Estimates for ideal, clean interfaces

crystal; functional; remark; work of separation [J m-2]
P63/mmc Re(0001) on Pmc21 ScAlN2(110) [wurtzite (10-10)]; ML-r²SCAN+rVV10; this method failed a lab check: work of separation; 2.6
film of MnPt (001) on InGaP2 (001) [zincblende (100)]; ML-r²SCAN+rVV10; this method failed a lab check: work of separation; 2.6
P63/mmc Ti(10-10) on Fm-3m ZrN(100); ML-r²SCAN+rVV10; -; 3.3
film of Ir3Si4 (100) on Mg (10-11); ML-r²SCAN+rVV10; -; 2.5
film of Ag (100) on rhombohedral LaAlO3 (01-12); ML-r²SCAN+rVV10; this method failed a lab check: work of separation; 0.8
P63/mcm Ti5Si3(0001) on C2/m NbTe2(20-1); ML-r²SCAN+rVV10; -; 2
film of Pt (100) on PbBrF (001); ML-r²SCAN+rVV10; this method failed a lab check: work of separation; 0.8
film of K3OI (110) on La2Zr2O7 (110); ML-r²SCAN+rVV10; -; 0.6